Surrogate-model predictions

sinoite (Si2N2O), P atom occupying a Si site beside an In atom occupying a Si site | ML-predicted HSE06 | binding energy (positive if they attract) (between neutral defects) 5.56 eV
wurtzite GaN, Y_Ga substitutional defect and the Fe_i defect side by side | ML-predicted HSE06 | binding energy (positive if they attract) (between neutral defects) 0.29 eV
ceria (CeO2) (space group Fm-3m), one Li atom in an interstitial position and the Ba-on-Ce substitution on neighbouring sites | ML-estimated HSE06 | pair binding energy (Ba_Ce(0) + Li_i(+1) → Ba_Ce–Li_i(+1)) 0.38 eV
diamond cubic Si, S replacing a Si atom paired with an extra, interstitial F atom | surrogate HSE06 | binding energy (positive if they attract) (S_Si(0) + F_i(+1) → S_Si–F_i(+1)) 1.86 eV
α-quartz SiO2, K_Si-Cu_i pair | ML-predicted HSE06 | neutral-state association energy 7.55 eV
β-Ga2O3, interstitial Ga next to interstitial O | ML-estimated HSE06 | fixed-charge binding energy (q = +3) 0.46 eV
monoclinic ZrO2, first-neighbour pair formed by Mg at a site normally held by Zr and one S atom in place of a host O atom | ML-estimated HSE06 | association energy for Mg_Zr(-2) + S_O(0) → Mg_Zr–S_O(-2) 0.76 eV
hexagonal La2O3 (space group P-3m1), single As atom replacing O paired with a vacant La site at nearest-neighbour distance | ML-predicted HSE06 | binding energy (positive if they attract) (As_O(-1) + v_La(-3) → As_O–v_La(-4)) 0.36 eV
wurtzite ZnO, Cl substituting for O in the first coordination shell of the Mg_Zn substitutional defect | ML-HSE06 | energy gain upon Cl_O(+1) + Mg_Zn(0) → Cl_O–Mg_Zn(+1) -0.11 eV
germanium, N substituting for Ge and substitutional Cl on the Ge site side by side | ML-estimated HSE06 | binding energy when E_F lies at mid-gap 2.69 eV
wurtzite AlN (space group P63mc), Fe_Al substitutional defect and the Ge-on-Al substitution on neighbouring sites | estimated HSE06 | binding energy (positive if they attract) (Fe_Al(-1) + Ge_Al(-1) → Fe_Al–Ge_Al(-2)) -0.07 eV
monoclinic HfO2, C_Hf-Ta_Hf complex | surrogate HSE06 | binding energy (positive if they attract) (C_Hf(+1) + Ta_Hf(+1) → C_Hf–Ta_Hf(+2)) 0.29 eV
hafnon, HfSiO4, O monovacancy next to one Zn atom in place of a host Si atom | ML-HSE06 | reaction energy gain for Zn_Si(-2) + v_O(+2) → Zn_Si–v_O(0) 3.04 eV
zinc-blende CdTe, interstitial H next to a single C atom replacing Cd | estimated HSE06 | complex binding energy with E_F at mid-gap 1.21 eV
θ-Al2O3, substitutional carbon on the oxygen sublattice paired with a fluorine atom occupying an oxygen site | ML-estimated HSE06 | binding energy (attraction positive) for C_O(+4) + F_O(+1) → C_O–F_O(+5) -1.72 eV
4H-SiC (space group P63mc), nearest-neighbor pair of a Mg_Si substitution and a K_Si substitution | ML-estimated HSE06 | binding energy for all-neutral constituents 1.29 eV
2H-MoS2 (space group P63/mmc), complex of Be in place of one Mo atom and an In_Mo substitution | surrogate HSE06 | binding energy (positive if they attract) (Be_Mo(-1) + In_Mo(-2) → Be_Mo–In_Mo(-3)) 0.01 eV
zinc-blende SiGe, extra, interstitial Ni atom beside Sn replacing a Ge atom, an ordered alloy | surrogate HSE06 | binding energy (positive if they attract) (Sn_Ge(0) + Ni_i(0) → Sn_Ge–Ni_i(0)) 0.07 eV
zinc-blende AlAs, Ge on Al's site next to interstitial F | ML-predicted HSE06 | energy released by the reaction Ge_Al(+1) + F_i(-1) → Ge_Al–F_i(0) 0.46 eV
zircon, ZrSiO4, Re at a site normally held by Zr directly beside one P atom in place of a host Zr atom | ML-estimated HSE06 | binding energy of the +2 complex 0.02 eV
tetragonal SrTiO3, complex of C substituting for Sr and interstitial Fe | ML-HSE06 | binding energy (positive if they attract) (C_Sr(+2) + Fe_i(+2) → C_Sr–Fe_i(+4)) 0.98 eV
rutile (TiO2), Zr occupying one Ti site next to a vacancy left by a missing Ti atom | ML-predicted HSE06 | fixed-charge binding energy for Zr_Ti(0) + v_Ti(-4) → Zr_Ti–v_Ti(-4) -0.05 eV
wurtzite BeO, one Cu atom in an interstitial position in the first coordination shell of a single Ta atom replacing Be | ML-estimated HSE06 | binding energy for E_F pinned at the valence band's top -3 eV
cubic diamond (C), N_i defect as a nearest neighbour of B on the C sublattice | estimated HSE06 | binding energy (positive if they attract) (Fermi level at mid-gap) 0.69 eV
HfZrO4 (space group Pc), Ca on Zr's site next to Mg on Zr's site, an ordered alloy | estimated HSE06 | binding energy of the complex formed via Ca_Zr(-2) + Mg_Zr(-2) → Ca_Zr–Mg_Zr(-4) -0.53 eV
cubic BAs, vacant B site immediately neighbouring a single Mg atom replacing B | surrogate HSE06 | association energy for Mg_B(-1) + v_B(-1) → Mg_B–v_B(-2) 0.43 eV
h-BN, 1NN complex of one Ga atom in place of a host B atom with an interstitial B atom | surrogate HSE06 | complex binding energy, Ga_B(0) + B_i(0) → Ga_B–B_i(0) 2.13 eV
cubic Sc2O3, complex of a Co interstitial and a Co atom at an interstitial site | ML-HSE06 | binding energy with pair and constituents neutral 0.5 eV
zinc-blende GaAs (space group F-43m), extra, interstitial nitrogen atom beside copper on the gallium site | ML-estimated HSE06 | binding energy of the pair in charge state 0 0.86 eV
cubic Y2O3 (space group Ia-3), B on Y's site next to Mo on Y's site | surrogate HSE06 | binding energy associated with B_Y(0) + Mo_Y(+1) → B_Y–Mo_Y(+1) 0.77 eV
MgO (space group Fm-3m), nearest-neighbour pair of Cl on the O sublattice and the N_O substitutional defect | ML-HSE06 | binding energy of the pair in charge state +2 -0.08 eV
InGaZnO4 (space group P2/m), Fe on In's site next to S on O's site, an ordered alloy | estimated HSE06 | pair binding energy (Fe_In(+1) + S_O(+4) → Fe_In–S_O(+5)) 0.43 eV